Machine-learning estimates, not calculations

CaO(110) (rock salt structure) covered by Co(0001) | ML-r²SCAN+rVV10 (remark: this method failed a lab check: a work of adhesion's change between two substrates) | work of separation W_sep 1.62 J m⁻²
L12 NbRh₃(110) on top of cubic CoAl₂O₄(110) | ML-r²SCAN+rVV10 (remark: this method failed a lab check: work of separation) | work of separation W_sep 2.42 J m⁻²
post-perovskite CaPtO₃(010) on top of tetragonal ZrO₂(100) | ML-r²SCAN+rVV10 | work of separation W_sep 1.35 J m⁻²
Im-3m W(110) on R-3m NaLuS2(10-14) | ML-r²SCAN+rVV10 (remark: this method failed a lab check: work of separation) | work of separation W_sep 1.29 J m⁻²